Machine-learning estimates, not calculations

Compound, Functional, Remark, Work of separation W_sep [J m-2]
film of niobium (110) on barium tritelluride (100), ML-r2SCAN+rVV10, this method failed a lab check: work of separation, 2.8
film of chrome carbide (100) on nickel diantimonide (110), ML-r2SCAN+rVV10, -, 3.2